Estimates, from a fitted model

Each compound, then its ML-estimated highest optical phonon frequency [cm⁻¹]
SeTi6: 340
CoCu(PS₃)₂: 600
RbNa₆TcPt₃O₁₃: 750
NiSb₃: 230
InYSnO₅: 730
Cu₀.₀₂K₀.₉₈N₃: 2100
F₄KV: 590
Sm2Fe3Te3Ir6S12: 370
Cs₂SeS₃O: 880
FeTe₀.₉₈Se₀.₀₂ (space group P4/nmm, No. 129): 250
NdZr₈MnO₅: 480
Ca₁.₁Gd₀.₉CoO₄: 690
La₂ZnSnO₆: 660
Cs₇Na₂Tb₂Sb₂Cl₂₁: 300
NaH₆ClO₇: 3100
Al3SbP2 (space group F-43m): 430